OTa (Pm$\bar{3}$m, no. 221), (1 0 0)-oriented surface by ML-RPBE → adsorption energy of O by RPBE -1.84 eV
Fe$_{2}$LaSc$_{3}$ (C2/m, no. 12), (1 1 $\bar{3}$)-oriented surface by an ML model of the study of adsorption in HSE06 (starting from r2SCAN's structures) → adsorption energy of CO by HSE06 -2.75 eV
Y9Th6Ti15N5 (Pa-3), (111) surface by ML-RPBE → adsorption energy of O by RPBE -3.37 eV
GeNbPt (P4/nmm, no. 129), (1 1 1)-oriented surface by an ML model of the study of adsorption in HSE06+D4 (starting from r2SCAN's structures) → adsorption energy of H by HSE06+D4 -0.65 eV
Co$_{2}$MgMo (Fm$\bar{3}$m, no. 225), (1 1 0)-oriented surface by ML-r2SCAN meta-GGA → adsorption energy of H by r2SCAN -0.94 eV
C$_{2}$HfNb (R$\bar{3}$m, no. 166), (01$\bar{1}$2)-oriented surface by ML-RPBE → adsorption energy of H by RPBE -0.35 eV
Ir$_{2}$TiZn (P4/mmm, no. 123), (0 0 1)-oriented surface by ML-RPBE → adsorption energy of H by RPBE -0.42 eV
Co$_{3}$GaN (Pm$\bar{3}$m, no. 221), (1 0 0)-oriented surface by an ML model of the study of adsorption in HSE06+D4 (starting from r2SCAN's structures) → adsorption energy of OH by HSE06+D4 -0.20 eV
Al$_{2}$Cu$_{4}$ScV (I4$_{1}$/amd, no. 141), (0 0 1)-oriented surface by ML-RPBE → adsorption energy of N by RPBE -1.46 eV
C$_{6}$Cr$_{5}$Ta (C2/m, no. 12), (1 0 $\bar{1}$)-oriented surface by ML-r2SCAN meta-GGA → adsorption energy of F by r2SCAN -0.74 eV
Bi$_{2}$Ga$_{8}$Rh$_{9}$ (P4/mmm, no. 123), (0 0 1)-oriented surface by ML-RPBE → adsorption energy of Cl by RPBE 0.16 eV
B$_{2}$Cu$_{3}$Y$_{3}$ (P6$_{3}$/mcm, no. 193), (0001)-oriented surface by ML-RPBE → adsorption energy of N by RPBE -1.69 eV
C$_{11}$H$_{19}$N$_{4}$O$_{4}$P (P$\bar{1}$, no. 2), (1 0 2)-oriented surface by ML-RPBE → adsorption energy of OH by RPBE 1.19 eV
Al$_{3}$Ga$_{3}$Na$_{2}$O$_{12}$ (P$\bar{1}$, no. 2), (0 1 0)-oriented surface by an ML model of the study of adsorption in HSE06+D4 (starting from r2SCAN's structures) → adsorption energy of OH by HSE06+D4 1.32 eV
Mn$_{3}$S$_{2}$ (R32, no. 155), (10$\bar{1}$4)-oriented surface by an ML model of the study of adsorption in HSE06 (starting from r2SCAN+rVV10's structures) → adsorption energy of CO by HSE06 -0.95 eV
CaCd$_{2}$Sb$_{2}$ (P$\bar{3}$m1, no. 164), (0001)-oriented surface by an ML model of the study of adsorption in HSE06+D4 (starting from r2SCAN's structures) → adsorption energy of O by HSE06+D4 1.57 eV
LiSi3As3 (Cm), (010) surface by an ML model of the study of adsorption in HSE06+D4 (starting from r2SCAN's structures) → adsorption energy of CO by HSE06+D4 -0.81 eV
Ga$_{2}$Hf$_{3}$N$_{2}$V (P3m1, no. 156), (10$\bar{1}$0)-oriented surface by ML-r2SCAN meta-GGA → adsorption energy of F by r2SCAN -2.32 eV
LaLi$_{4}$Mg$_{2}$ (P4$_{2}$/mnm, no. 136), (1 0 0)-oriented surface by ML-RPBE → adsorption energy of CO by RPBE -1.46 eV
Nb$_{3}$Se$_{6}$Zr (P6$_{3}$/mcm, no. 193), (0001)-oriented surface by ML-r2SCAN meta-GGA → adsorption energy of H by r2SCAN -0.65 eV
MoO$_{8}$RbVZn$_{2}$ (P2$_{1}$/c, no. 14), (2 0 $\bar{1}$)-oriented surface by ML-RPBE → adsorption energy of H by RPBE 0.07 eV
B$_{2}$C$_{4}$OTh$_{4}$ (C2/m, no. 12), (1 1 0)-oriented surface by an ML model of the study of adsorption in HSE06+D4 (starting from r2SCAN's structures) → adsorption energy of OH by HSE06+D4 -2.02 eV
BaCuSn$_{4}$ (Cmcm, no. 63), (0 1 0)-oriented surface by ML-r2SCAN meta-GGA → adsorption energy of H by r2SCAN 0.31 eV
AsCdPSi (Cc, no. 9), (2 2 $\bar{1}$)-oriented surface by an ML model of the study of adsorption in HSE06 (starting from r2SCAN+rVV10's structures) → adsorption energy of CO by HSE06 -0.37 eV
TiAsSe (Immm), (011) surface by an ML model of the study of adsorption in HSE06+D4 (starting from r2SCAN's structures) → adsorption energy of H by HSE06+D4 0.28 eV
Zn2FeTa2O8 (C2/c), (131) surface by ML-RPBE → adsorption energy of H by RPBE 0.13 eV
As$_{2}$Ti (C2/m, no. 12), (4 0 1)-oriented surface by ML-r2SCAN meta-GGA → adsorption energy of CO by r2SCAN -0.85 eV
As$_{2}$Ni$_{2}$Sr (P4/nmm, no. 129), (1 1 2)-oriented surface by an ML model of the study of adsorption in HSE06 (starting from r2SCAN's structures) → adsorption energy of HCOO by HSE06 -2.16 eV
CaPtSi (Pnma, no. 62), (1 0 1)-oriented surface by an ML model of the study of adsorption in HSE06+D4 (starting from r2SCAN's structures) → adsorption energy of COOH by HSE06+D4 -1.97 eV
Mg$_{11}$SiY$_{2}$ (P4/nmm, no. 129), (1 1 4)-oriented surface by ML-RPBE → adsorption energy of H by RPBE -0.52 eV
Al$_{4}$B$_{4}$Sn (Immm, no. 71), (0 0 1)-oriented surface by ML-RPBE → adsorption energy of H by RPBE 0.04 eV
Ge$_{2}$MnRu (P2$_{1}$, no. 4), (1 0 $\bar{2}$)-oriented surface by ML-RPBE → adsorption energy of O by RPBE 0.23 eV